Estimated by a model fitted to DFT

| Compound | Symmetry | System | Functional | Result |
|---|---|---|---|---|
| 4H-SiC | - | Ti in place of one Si atom beside an O atom occupying a Si site | ML-predicted HSE06 | binding energy of the neutral pair 0.69 eV |
| β-Ga2O3 | C2/m | nearest-neighbor pair of substitutional P on the O sublattice and Ag substituting for Ga | estimated HSE06 | complex binding energy, Ag_Ga(0) + P_O(+3) → Ag_Ga–P_O(+3) 4.2 eV |